Neural-network predictions for materials that may not exist (not simulated directly).

With ML-DFT (r2SCAN), we obtain for GaO$_6$SbTi (P312) a bulk modulus B$_0$ of 212 GPa.

Calculations on AlAu$_3$ (Pmmn) with ML-DFT (PBEsol) yield a bulk modulus B$_0$ of 155 GPa.

Calculations on CGeRe$_4$Te$_2$ (P2/m) with ML-DFT (r2SCAN) yield a bulk modulus B$_0$ of 73 GPa.

Calculations on C$_3$La$_9$Mn$_8$N$_{12}$ (Immm) with ML-DFT (r2SCAN) yield a bulk modulus B$_0$ of 131 GPa.

With ML-DFT (r2SCAN), we obtain for Y3Co2Pd (P4/mmm) a bulk modulus B$_0$ of 83 GPa.

Calculations on Y5Zr (P-62m) with ML-DFT (r2SCAN) yield a bulk modulus B$_0$ of 46.4 GPa.

With ML-DFT (r2SCAN), we obtain for Au$_{11}$Cu$_{22}$Mn$_3$Pt$_{12}$ (P4$_2$/mmc) a bulk modulus B$_0$ of 180 GPa.

Calculations on Ca$_2$O$_6$TaW (P2$_1$/c) with ML-r²SCAN+U yield a bulk modulus B$_0$ of 179 GPa.

Calculations on BH$_2$MgO$_5$Y (P2$_1$/c) with ML-r²SCAN+rVV10 yield a bulk modulus B$_0$ of 123 GPa.

With ML-r²SCAN+rVV10, we obtain for Ba$_2$PPtRu (P4/nmm) a bulk modulus B$_0$ of 49.3 GPa.

Calculations on ordered Mg$_{0.5}$Zn$_{0.5}$SnAs$_2$ (I-4) with ML-r²SCAN+rVV10 yield a bulk modulus B$_0$ of 59 GPa.

Calculations on BMn$_3$Se$_4$ (P-43m) with ML-DFT (r2SCAN) yield a bulk modulus B$_0$ of 51.7 GPa.